# Properties predicted by machine learning for materials that may not exist

[an ML model of the study of adsorption in HSE06+D4 (starting from r²SCAN+rVV10's structures)] C₈H₉BF₅NS (P-1), (001) face: CO adsorption energy (HSE06+D4) = -0.15 eV
[ML-r²SCAN] NiCoAlO4 (Imma): heat of formation = -2.00 eV atom⁻¹
[ML-r²SCAN] Ti₃Mg₃O (Fd-3m), (110) face: surface formation energy = 1.28 J/m^2
[ML-r²SCAN] amorphous SiO2/HfO2 with an oxide layer of 50% Li and 50% Sn (remark: a learned potential made the glass; this method failed a lab check; the HfO2 is largely crystalline): threshold voltage shift = -0.470 V
[ML-HSE] C₈H₁₂Br₂O (P-1): estimated electronic band gap = 4.79 eV
[ML-r²SCAN with HSE06 band edges] HfGe on β-Ga2O3(001) (remark: this method failed a lab check): electron injection barrier = -0.05 eV
[ML-r²SCAN] LuTi2N2 (Immm): heat of formation = -1.64 eV atom⁻¹
[ML-r²SCAN] Ba₁₃Bi₁₁O₃₆ (P-1): K0 = 108 GPa